# Output of a DFT surrogate for real and hypothetical materials (not calculations)

With ML-r²SCAN, we obtain for ScSr$_{2}$Au$_{6}$ [Immm] an estimated band gap of 0.00 eV.
With ML-r²SCAN, we obtain for Sc6Ir5Pt [Cmmm] an estimated band gap of 0.00 eV.
Calculations on Ca$_{3}$ZrCu$_{2}$Ge$_{3}$Au [P4/mmm] with ML-PBEsol yield an estimated band gap of 0.00 eV.
With ML-r²SCAN, we obtain for CaPdRh [Imma] an estimated band gap of 0.00 eV.
With ML-r²SCAN, we obtain for FeRh$_{2}$Al$_{4}$ [R-3m] an estimated band gap of 0.00 eV.
With ML-r²SCAN, we obtain for VPt$_{2}$Mg [P4/m] an estimated band gap of 0.00 eV.
With ML-r²SCAN+rVV10, we obtain for LaIn7P4N4 [P1] an estimated band gap of 0.57 eV.
Calculations on ZrNbRhSi [P2$_{1}$/m] with ML-r²SCAN yield an estimated band gap of 0.00 eV.